Estimates only: a machine-learned model predicted what each named method would give, and no value below is a calculation or measurement. Some random noise has been added.

What does surrogate HSE06 give for the sequential binding energy (energy with which the preformed neutral cluster holds one further neutral interstitial) of a vacant site bordered by three Mg in substitutional positions in silicon with a single vanadium interstitial attached? 1.7 eV.
Note that the surrogate HSE06 defect-defect binding energy for the B_Si substitutional defect in the first coordination shell of the Cu-on-Zr substitution in ZrSiO4 (I41/amd) (remark: all defects neutral) is 1.1 eV.
Property: pairing energy (isolated neutral defects minus neutral pair, positive if bound); system: the nearest-neighbour pair of one Mo atom in place of a host Si atom and one Na atom in place of a host Si atom in silicon; surrogate HSE06 value: 1.5 eV.
For the Cr_i defect where CaSi (CrB type) meets Ge(001) (remark: an idealized interface), the surrogate r2SCAN dopant segregation energy (best interface site relative to the semiconductor interior, negative if the interface is preferred) is -1.5 eV.
As for the Au(001)/V-ended VB2(0001) (aluminium diboride structure) boundary decorated with 11.9 atoms/nm² of N (remark: this method has passed no lab check, and failed one on pairs that react), the work of separation after relaxation with surrogate r2SCAN+rVV10 comes out at about 1.43 J/m².
The table lists the surrogate HSE06 pairwise binding energy for the Si-on-Zn substitution immediately neighbouring Hf occupying one Zn site in zinc-blende ZnS (remark: all defects neutral) as 1.2 eV.
The short answer is that the surrogate r2SCAN+rVV10 work of separation for Cu(001) in contact with rock salt-type TiC(110) across an interface containing a sheet density of 7.6e14 Mg atoms per cm² (remark: this method has passed no lab check, and failed one on pairs that react) is 2.2 J/m2.
For the dopant segregation energy (best interface site relative to the semiconductor interior, negative if the interface is preferred) for Na at an interstitial site at the boundary between Ge(001) and a film of Pt2Ge (Fe2P type) (remark: an idealized interface), the surrogate r2SCAN value is -1.3 eV.
Surrogate r2SCAN segregation energy per atom (most stable interface position minus a position inside the semiconductor) for CoSi on Si(110) with the Sn-on-Si substitution at the interface (remark: an idealized interface): -0.4 eV.
We consider V(110) in contact with rock salt-type HfC(110) across an interface containing S impurities at 7.7e14 cm⁻² (remark: not checked against measurements), for which the surrogate r2SCAN film-substrate work of separation (including relaxation, with the impurity remaining on the surface where it is more stable) is 2.1 J/m2.
